## RaPbMn$_{2}$O$_{5}$ (space group #123)
ML-r²SCAN+U results
ΔE$_{f}$: -2.04 eV/atom

## NaCdBr3 (space group R-3)
ML-r²SCAN+U+rVV10 results
effective mass of holes: 3.01 mₑ

## LuAlSi (space group #63)
ML-DFT-r2SCAN results
electron-phonon resistivity at 300 K: 13.9 μΩ·cm

## amorphous Si$_{25.5}$B$_{12.6}$O$_{45.8}$N$_{16.1}$
ML-r²SCAN+rVV10 results
remark: a learned potential made the glass
formation energy: -2.27 eV/atom

## Rh(111)–rock salt-structured HfN(110) interface
ML-r²SCAN+rVV10 results
remark: this method failed a lab check
work of separation W$_{sep}$: 4.51 J m⁻²

## CsYAl$_{4}$CTe$_{6}$ (space group #9)
ML-r²SCAN+rVV10 results
bulk modulus B: 38.6 GPa

## TiS$_{2}$/1L WS$_{2}$
ML-r²SCAN+rVV10 with HSE06 band edges results
remark: this method failed a lab check
electron injection barrier: 1.90 eV

## V$_{2}$O$_{5}$ (vanadium pentoxide) (space group #150), (21$\bar{3}$0) face
ML-DFT-r2SCAN results
ionisation energy: 8.71 eV

## K5Li6AlO7 (space group R3)
ML-DFT-HSE06 results
remark: without LO-TO splitting
highest Γ-point phonon frequency: 747 cm-1

## F dissolved in Au at 550 K
ML-DFT-r2SCAN results
ΔG$_{seg}$ (bulk → GB): -0.46 eV

## MgWAg$_{2}$S$_{6}$ (space group #15)
ML-r²SCAN+rVV10 results
ΔE$_{f}$: -0.51 eV/atom

## K2Ag2TeI8Cl6 (space group P-1), interstitial Cl
ML-DFT-HSE06 results
remark: further charges may be stable
(0/−1) charge transition level above the VBM: 0.85 eV

## Hf$_{6}$Sc$_{5}$InN$_{10}$ (space group #2)
ML-DFT-r2SCAN results
remark: without LO-TO splitting
highest Γ-point phonon frequency: 597 cm-1

## Li2CdSnTe4 (space group I-42m), (101) surface, from the bulk band edges
ML-DFT-HSE06 results
ionisation energy: 5.70 eV

## Al2SnO4 (space group Ama2)
ML-DFT-r2SCAN results
CBM effective mass: 0.92 mₑ

## K2ZrSe3 (space group C2/m)
ML-QSGW results
predicted bandgap: 3.35 eV

## Se (selenium) (space group #194), dilute substitutional O (OSe)
ML-r²SCAN+rVV10 results
heat of solution ΔH$_{sol}$ from the pure element: 0.30 eV

## ZrSnW$_{2}$N$_{6}$ (space group #14), (101) face
ML-DFT-r2SCAN results
ionisation energy: 5.23 eV

## In$_{0.375}$Al$_{0.5}$Ga$_{0.125}$As$_{0.1875}$P$_{0.8125}$/In$_{0.0625}$Al$_{0.6875}$Ga$_{0.25}$P heterostructure (substrate: GaAs(001))
ML-HSE06 with spin–orbit coupling results
remark: this method failed a lab check
conduction band offset ΔE$_{c}$ (positive if lower in In$_{0.375}$Al$_{0.5}$Ga$_{0.125}$As$_{0.1875}$P$_{0.8125}$): -0.30 eV

## Ge$_{0.875}$Sn$_{0.125}$/MgSe heterostructure (substrate: Si$_{0.4375}$Ge$_{0.5625}$(001))
ML-HSE06 with spin–orbit coupling results
remark: this method failed a lab check
conduction band offset ΔE$_{c}$ (positive if lower in Ge$_{0.875}$Sn$_{0.125}$): 0.40 eV

## Li$_{2}$WS$_{4}$ (space group #121), S-on-W antisite (SW)
ML-DFT-HSE06 results
remark: further charges may be stable
(+1/0) charge transition level above the VBM: 0.73 eV

## RuLaGe (space group #44)
ML-DFT-r2SCAN results
ΔE$_{f}$: -0.66 eV/atom

## Co$_{4}$Sn$_{3}$ (space group #176)
ML-r²SCAN+rVV10 results
bulk modulus B: 118 GPa

## LaGeBO$_{5}$ (lanthanum borogermanate) (space group #144)
ML-DFT-r2SCAN results
optical dielectric constant: 3.47

## amorphous Y$_{20}$In$_{20}$O$_{60}$
ML-r²SCAN+rVV10 results
remark: a learned potential made the glass
material density: 5.97 g cm⁻³

## a-Nb$_{0.9}$La$_{0.1}$O$_{2.4}$/4H-SiC
ML-r²SCAN with hybrid band edges results
remark: a learned potential made the glass; this method failed a lab check
conduction-edge offset (Nb$_{0.9}$La$_{0.1}$O$_{2.4}$ minus 4H-SiC): -0.16 eV

## Zr$_{3}$Ti$_{2}$Sn$_{3}$ (space group #193)
ML-DFT-r2SCAN results
unscreened plasma frequency: 2.12 eV

## monolayer PtTe2 on AuIn2(111)
ML-r²SCAN+rVV10 with HSE06 band edges results
remark: this method failed a lab check
electron injection barrier: 0.70 eV

## SrCd3O4 (space group Pm-3m)
ML-DFT-r2SCAN results
shear modulus G: 54 GPa

## La$_{6}$CoSe$_{4}$Br$_{14}$ (space group #2)
ML-r²SCAN+rVV10 results
effective mass of holes: 3.9 mₑ

## Nb$_{3}$Al on an a-HfO$_{2}$ substrate
ML-DFT-r2SCAN results
remark: a learned potential made the glass; this method failed a lab check
effective metal work function: 3.70 eV

## Ca$_{2}$Si$_{31}$Pd$_{2}$C$_{32}$ (space group #8)
ML-DFT-r2SCAN results
static dielectric constant: 13.3